Estimated by a model fitted to DFT

ML-predicted HSE06 gives a Ga–Ge defect pair (Ga_O–Ge_Mg) in cubic MgO [Fm3̄m, cubic] an association energy for Ga_O′ + Ge_Mg•• ⇌ (Ga_O-Ge_Mg)• (isolated defects minus complex) of 2.85 eV.